A machine-learned model estimated all of the following values to approximate the stated functional; they are not calculations or measurements. Some random noise has been added.

Density functional theory with ML-predicted HSE puts the binding energy of the complex for neutral defects (> 0 is attractive) for a defect pair of a carbon interstitial defect and a tungsten interstitial defect in diamond-cubic Ge (Fd-3m, cubic) at about 2.3 eV.
Property: interfacial segregation energy; system: a single Li interstitial at the junction of YAs and SiGe(100) (remark: an idealized interface); ML-predicted r²SCAN value: -0.3 eV.
Within the ML-predicted HSE approximation, the association energy for neutral defects (energy released on pairing) for a complex of interstitial gold and substitutional copper in diamond-cubic germanium (#227) takes the value about 1.6 eV.
In ML-predicted r²SCAN, the energy of segregation (dopant at the optimal interface site minus dopant in the semiconductor) associated with substitutional B at the Mo/Ge(110) interface (remark: an idealized interface) is -1.1 eV.
